Estimates, from a fitted model

ML-estimated dielectric constant:
Ba2YTa0.8Nb0.2Ce0.016O6.032, 37.7
Cl2Co2O7, 6.1
BaN2Sn, 18.8
Sr0.98Tl0.02CO3 (Pnma), 8.5
Fe4Ge3O12, 13.0
Sr5Ta2.94Nb1.06O15, 33.6
Sr2Ni0.9Zn0.1WO6, 17.8
H2NiO5Se, 6.5
O6SiTaYb, 16.7
Ca4Co3ErO10, 14.7
CdCl4H2Li2O, 6.5
Bi3Ca4DyO10, 20.1
Cr0.13V0.87O2, 14.0
BrHfO3Tb, 14.0
HoMo2NaO8, 10.7
CoFeO5Tb2, 17.5
Si0.97Ge0.03O2, 4.56
CuO8P2Zn2, 7.3
Na3Nb3CrNO9, 21.4
Ba0.3Sr0.7TiO3, 589
Ba2Ce0.018Pr0.1Dy0.9NbO6.04, 42.0
Fe0.63Sn0.37S, 35.0
CaZrTa2O8, 27.9
Y0.9Sr0.1CoO3, 17.0